Properties predicted by machine learning for real and hypothetical materials.

Crystal	Method	Valence offset (film less substrate) [eV]
Pnnm RuSb2(010) on P63mc InN(11-20), fit 2	ML-r2SCAN+rVV10 with HSE06 band edges	0.9
SrBi₂Ta₂O₉(100) on top of Cu₂CdSiTe₄(001)	ML-r2SCAN+rVV10 with HSE06 band edges	-3.1
CaF₂(111) on top of rhombohedral Al₂O₃(01-12), fit 2	ML-r2SCAN+rVV10 with HSE06 band edges	-2.5
Fd-3m Ge(100) on Pnma Na2S5(110)	ML-r2SCAN+rVV10 with HSE06 band edges	1.5
NaBr(110) on top of ScNbO₄(110)	ML-r2SCAN+rVV10 with HSE06 band edges	1.0
LaN(100) on top of ZnCO₃(10-14)	ML-r2SCAN+rVV10 with HSE06 band edges	4.3
SrZnO₂(001) on top of GaS(0001)	ML-r2SCAN+rVV10 with HSE06 band edges	-0.4
BaBr₂(001) on top of HgCdTe₂(100) [zincblende (110)]	ML-r2SCAN+rVV10 with HSE06 band edges	-2.0
tetragonal PbTiO₃(100) on top of CdCN₂(01-12)	ML-r2SCAN+rVV10 with HSE06 band edges	-0.3
I4/mmm Sr3Ti2O7(001) on R-3 ZnSnF6(01-12), fit 2	ML-r2SCAN+rVV10 with HSE06 band edges	5.5
ZnTiO₃(0001) on top of Cu₃NbS₄(110)	ML-r2SCAN+rVV10 with HSE06 band edges	-1.8
F-43m SiGe(110) on I41/a CaMoO4(001)	ML-r2SCAN+rVV10 with HSE06 band edges	4.2
ZnSe(110) on top of TiS₃(001)	ML-r2SCAN+rVV10 with HSE06 band edges	-0.2
AgAlSe₂(101) on top of SrZn₂As₂(0001)	ML-r2SCAN+rVV10 with HSE06 band edges	-1.1
KNO₃(11-20) on top of Ag₃AsSe₃(11-20)	ML-r2SCAN+rVV10 with HSE06 band edges	-3.2
MoSe₂(0001) on top of FeAs₂(101), fit 2	ML-r2SCAN+rVV10 with HSE06 band edges	-0.2